body-centered tetragonal In(101) contact on β-ThCl₄(001), lattice match 2 by ML-r2SCAN+rVV10 with HSE06 band edges (remark: this method failed a lab check) → n-type barrier height 1.05 eV
hexagonal Ru(101̄0) deposited on tetragonal ZrSiS(001) by ML-r2SCAN+rVV10 (remark: this method failed a lab check) → ideal work of separation 2.32 J m⁻²
Sc₁₁O₁₅N (P1, triclinic) by ML-DFT (r2SCAN) → shear modulus 84 GPa
MgNb₂B₆ (0001) (R3̄m, rhombohedral) by ML-DFT (r2SCAN) → work function 3.89 eV
SrGaBi₂ (P4/nmm, tetragonal) by ML-r2SCAN+rVV10 → bulk modulus B 38.9 GPa
ZnFe₂O₄ (Fd3̄m, cubic), migration of the Zn vacancy, ion charge: 2, path: the easiest by ML-r2SCAN on a learned potential's paths → migration energy barrier 0.64 eV
CaICl (100) (Pnma, orthorhombic), from the bulk band edges by ML-r2SCAN+rVV10 → IP 7.27 eV
Cs₂AuAgBr₆ (I4/mmm, tetragonal) by ML-hybrid DFT (HSE06) → estimated energy band gap 0.76 eV
SrHfO₃/Ba₀.₅Sr₀.₅Hf₀.₂₅Ti₀.₇₅O₃ heterojunction, pseudomorphic on La₀.₅Bi₀.₅LuO₃(001) by an ML model of a dielectric-dependent hybrid + SOC (remark: this method failed a lab check) → electron barrier from the first layer into the second layer -2.36 eV
MoTi₁₅Te₃₂ (Cmmm, orthorhombic) by ML-r2SCAN+U → shear modulus 20.4 GPa
ZnSiP₂ (I4̄2d, tetragonal) by ML-HSE06 with spin-orbit coupling → estimated energy band gap 1.91 eV
non-crystalline Sn₂₅.₈B₉.₁O₆₅.₂ by ML-r2SCAN with HSE06's shift (remark: a learned potential made the glass; this method failed a lab check) → estimated optical band gap Eg from the Tauc plot 2.67 eV
BaNi2O2 (I41/amd) by ML-HSE06, on the structure from r2SCAN+rVV10 → HSE06 electronic dielectric constant 5.43
Mg₀.₅₆₂₅Hg₀.₄₃₇₅Se/Ga₀.₉₃₇₅In₀.₀₆₂₅As heterojunction, pseudomorphic on Zn₀.₁₂₅Cd₀.₈₇₅Se(001) by ML-HSE06 + SOC (remark: this method failed a lab check) → electron barrier from the first layer into the second layer -0.04 eV
Cu (Fm-3m), dilute Ru solute by ML-DFT (r2SCAN) → dissolution energy from the elemental solute 1.06 eV
Pa (Fmmm) by ML-DFT (r2SCAN) → bulk modulus B 107 GPa
GaP(110) with a Hf₂Ga₃ overlayer by ML-DFT (r2SCAN) → interfacial energy γ 0.78 J m⁻²
Li₆Co₆C (Fd3̄m, cubic), neutral vacant Li site, Li-rich conditions by ML-DFT (r2SCAN) → defect formation energy 0.53 eV
O₁₃H₁₆AgBrN₂ (P1̄, triclinic) by ML-hybrid DFT (HSE06) → estimated energy band gap 4.31 eV
SrRuZnSb2 (I-4m2) by ML-DFT (r2SCAN) → estimated energy band gap 0.00 eV
Y₂CdS₄ (101̄) (C2/m, monoclinic), from the bulk band edges by ML-hybrid DFT (HSE06) → IP 6.30 eV
Sn(100) in contact with rhombohedral trifluoride-structured AlF₃(011̄2) by ML-r2SCAN+rVV10 (remark: this method failed a lab check) → ideal work of separation 0.28 J m⁻²
amorphous B68Si25Y7 oxide by ML-r2SCAN+rVV10 (remark: a learned potential made the glass) → E 39.3 GPa
Zr(CO3)2 (Pa-3), (201) surface, from the bulk band edges by ML-r2SCAN+rVV10 → IP 8.77 eV